Surrogate-model predictions (not first-principles results)

Task: estimate the ML-HSE06 with spin–orbit coupling result for a Si1−xGex (x = 0.09375)/AlAs heterostructure (substrate: Si0.75Ge0.25(001)) (remark: this method failed a lab check).
Answer: conduction band offset of AlAs with respect to Si0.90625Ge0.09375 0.26 eV

Task: estimate the ML-HSE06 with spin–orbit coupling result for GaAs0.25Sb0.75/In0.5Al0.0625Ga0.4375As on GaSb(110) (remark: this method failed a lab check).
Answer: conduction band offset of In0.5Al0.0625Ga0.4375As with respect to GaAs0.25Sb0.75 -0.56 eV

Task: estimate the ML-HSE06 with spin–orbit coupling result for an InxGa1−xAs (x = 0.125)/In0.25Ga0.75As0.3125P0.6875 heterostructure (substrate: GaAs(001)) (remark: this method failed a lab check).
Answer: conduction band offset of In0.25Ga0.75As0.3125P0.6875 with respect to In0.125Ga0.875As 0.30 eV

Q: What does ML-HSE06 with spin–orbit coupling give for a GaAs1−xSbx (x = 0.75)/Zn0.3125Cd0.6875S0.9375Se0.0625 heterostructure (substrate: GaAs(001)) (remark: this method failed a lab check)?
A: The conduction band offset of Zn0.3125Cd0.6875S0.9375Se0.0625 with respect to GaAs0.25Sb0.75 is -0.52 eV.

Task: estimate the ML-HSE06 with spin–orbit coupling result for an In0.5625Al0.3125Ga0.125P/Ge1−xSnx (x = 0.03125) heterostructure (substrate: GaAs(001)) (remark: this method failed a lab check).
Answer: conduction band offset of Ge0.96875Sn0.03125 with respect to In0.5625Al0.3125Ga0.125P -0.33 eV

Task: estimate the ML-HSE06 with spin–orbit coupling result for an In0.1875Al0.8125As0.8125Sb0.1875/CdS heterostructure (substrate: InP(001)) (remark: this method failed a lab check).
Answer: conduction band offset of CdS with respect to In0.1875Al0.8125As0.8125Sb0.1875 -0.94 eV

Task: estimate the ML-HSE06 with spin–orbit coupling result for InAs0.875Sb0.125/In0.25Al0.75As0.5625Sb0.4375 on InP(001) (remark: this method failed a lab check).
Answer: conduction band offset of In0.25Al0.75As0.5625Sb0.4375 with respect to InAs0.875Sb0.125 1.16 eV

Q: What does ML-HSE06 with spin–orbit coupling give for a GaAs1−xPx (x = 0.625)/In0.25Al0.75As0.5625Sb0.4375 heterostructure (substrate: GaP(110)) (remark: this method failed a lab check)?
A: The conduction band offset of In0.25Al0.75As0.5625Sb0.4375 with respect to GaAs0.375P0.625 is -0.72 eV.